# Learned estimates of DFT results for materials that may not exist (not calculations)

[ML-r2SCAN] Ac3YO6 in Cm: bulk modulus B = 111 GPa
[ML-r2SCAN+rVV10] Rb3La3ThTe8 in R-3m: ΔEf = -1.66 eV atom⁻¹